A fitted model's guesses for real and hypothetical materials (not calculations):

Q: What does ML-r2SCAN with HSE06 band edges give for Er5Si3 deposited on Ga2AsP(110) (remark: this method failed a lab check; 4f levels left out)?
A: The n-SBH is 0.9 eV.

Task: estimate the ML-r2SCAN meta-GGA result for Cs2SiZn (space group #63).
Answer: shear modulus 7 GPa

Q: What does ML-r2SCAN meta-GGA give for a neutral Al vacancy (V_{Al}) in Al2InMg9 (space group #123) (Al-rich limit)?
A: The formation energy E_f is 1.0 eV.

Q: What does ML-r2SCAN+rVV10 give for barium ditelluride (112) [I4/mcm] on a gallium arsenide (111)B [F-43m] substrate (remark: this method failed a lab check)?
A: The separation work is 0.9 J m-2.

Q: What does ML-r2SCAN meta-GGA give for a BPd4Y(100) slab (space group #140)?
A: The surface energy per unit area is 1.6 J m-2.

Q: What does ML-r2SCANh give for BaMn2O3 (space group #43)?
A: The total (electronic + ionic) dielectric constant is 15.

Task: estimate the ML-r2SCAN meta-GGA result for Ge4LaSc4Se4Y3 (space group #129).
Answer: plasma frequency 2.4 eV

Task: estimate the ML-r2SCAN meta-GGA result for a C3Hf2V(0001) slab (space group #164).
Answer: workfunction 3.4 eV